Crystal, Space group, Case, Method, Remark, Result
monoclinic calcium zirconate, C2/c, -, ML-r2SCAN+rVV10, -, estimated band gap 4.65 eV
rhombohedral Ag3F29SrTc3Zr2, R3, -, ML-DFT-r2SCAN, -, bulk modulus 17.9 GPa
monoclinic AsSe2, C2, point defect F_{Se}, ML-r2SCAN+rVV10 with HSE06 band edges, further charges may be stable, transition level above valence band (0/-1) 1.13 eV
tetragonal NiSe5Zr, I4/mmm, -, ML-r2SCAN+rVV10, -, bulk modulus 49.8 GPa
cubic La4O19Re6, I23, -, ML-r2SCAN+rVV10, -, estimated band gap 0.00 eV
BeRe3N6, Cmc21, (001) surface, ML-DFT-r2SCAN, -, work function 5.34 eV
DyCdGa, P63/mmc, (11-20) surface, ML-DFT-r2SCAN, -, surface energy 1.19 J/m²
As2S3, P21/c, (10-3) surface, ML-r2SCAN+rVV10, -, surface energy 0.25 J/m²
AlZr2N3, C2/m, -, ML-DFT-r2SCAN, -, shear modulus 156 GPa
melt-quenched amorphous 73.6TiO2–22.8GeO2–3.6Ta2O5 (mol%), -, -, ML-r2SCAN+rVV10, a learned potential made the glass, density 4.29 g/cm³
monoclinic BaCsS4Ta, P2_1/m, -, ML-r2SCAN+rVV10 and HSE06, -, static dielectric constant 8.3
monoclinic ordered Cd0.375Zn0.625Br2, P2/m, -, ML-r2SCAN+rVV10, -, electron effective mass 0.35 electron masses
cubic AuNb6Ru, Pm-3, -, ML-DFT-r2SCAN, -, plasma frequency 3.29 eV
Rh(001) bonded to ZrO2(−111) (baddeleyite type), -, -, ML-r2SCAN+rVV10 with HSE06 band edges, -, electron barrier 2.03 eV
melt-quenched amorphous Sb31Ga5As9Se55, -, -, ML-r2SCAN+D3, a learned potential made the glass, formation energy -0.19 eV/atom
tetragonal B3NiPd3Pt2, P-42_1m, -, ML-DFT-r2SCAN, -, formation energy -0.23 eV per atom
tetragonal CdCuIn4, P4/mcc, -, ML-DFT-r2SCAN, -, bulk modulus 54 GPa
Nb2C, Pnma, -, ML-DFT (LDA), -, formation energy -0.60 eV per atom
melt-quenched amorphous 63.1Al2O3–17.1Y2O3–19.8HfO2 (mol%), -, -, ML-r2SCAN with HSE06's shift, a learned potential made the glass; this method failed a lab check, estimated Tauc gap 5.89 eV
"film of CrB2 on Si(100), with Zr segregated at the interface", -, -, ML-r2SCAN with HSE06 band edges, this method failed a lab check, electron barrier 0.44 eV
Sn(100)–1L PbI2 interface, -, -, ML-r2SCAN+rVV10 with HSE06 band edges, this method failed a lab check, electron barrier -0.06 eV
Ag2CdSiSe2S2, C2, "neutral Ag vacancy, Ag-rich", ML-r2SCAN+rVV10, -, formation energy 0.50 eV
melt-quenched amorphous 67ZrO2–22.7HfO2–7.2BaO–3.1Al2O3 (mol%), -, -, ML-r2SCAN+rVV10, a learned potential made the glass, Young's modulus 128 GPa
C16H18ClN3O, P-1, (011) surface, ML-DFT-r2SCAN, -, ionization energy 5.45 eV